Surrogate-model predictions

4H-SiC, Pt_C-Mn_i complex by ML-predicted HSE06 => binding energy (attraction positive) for Pt_C(+1) + Mn_i(+2) → Pt_C–Mn_i(+3) 0.43 eV
silicon, nearest-neighbor pair of a Co_i interstitial and antimony at a silicon site by ML-predicted HSE06 (remark: shallow levels aren't counted) => ε(+2/+1) measured down from the conduction band edge 0.4 eV
monoclinic HfO2 [P21/c], single Al atom replacing Hf adjacent to Mn on the Hf sublattice by surrogate HSE06 (remark: shallow levels aren't counted) => ε(0/-1) referenced to the valence band edge 1.44 eV
Hf0.5Zr0.5O2 in hafnia's polar orthorhombic form, with Hf and Zr in alternate (001) planes, substitutional Re on the Hf site in the first coordination shell of the In_Zr substitutional defect by estimated HSE06 (remark: shallow levels aren't counted) => -1/-2 thermodynamic level below the CBM 0.87 eV
α-Al2O3, Zr occupying one Al site and a single Co interstitial side by side by surrogate HSE06 (remark: shallow levels aren't counted) => location of ε(-1/-2) above the valence band edge 7.71 eV
wurtzite GaN, complex of substitutional W on the Ga sublattice and interstitial K by estimated HSE06 => binding energy (positive if they attract) (W_Ga(+2) + K_i(+1) → W_Ga–K_i(+3)) -0.78 eV
monoclinic ZrO2 [P21/c], niobium on the zirconium site beside barium in place of one zirconium atom by ML-HSE06 => pair binding energy for a Fermi level at the host's own trapped hole's level 0 eV
Ir [Fm-3m], vacancy-mediated As diffusion, fcc, on Ir's site, paired with a vacancy of Ir by ML-estimated r2SCAN => migration enthalpy 1.95 eV
SiGe [F-43m], +1 state of interstitially diffusing Y, ordered zinc-blende by ML-estimated r2SCAN => migration energy 1.79 eV
C [Fd-3m], Sb on C's site next to interstitial Cl by ML-HSE06 => binding energy associated with Sb_C(+1) + Cl_i(+1) → Sb_C–Cl_i(+2) -0.95 eV
CuAu-I ordered InGaAs2, F_As-Si_Ga pair, an ordered alloy by ML-estimated HSE06 (remark: shallow levels aren't counted) => transition level above valence band (+3/+1) 0.08 eV
β-Ga2O3, Lu substituting for Ga adjacent to N substituting for O by estimated HSE06 => charge-conserving binding energy for Lu_Ga(0) + N_O(-1) → Lu_Ga–N_O(-1) -0.35 eV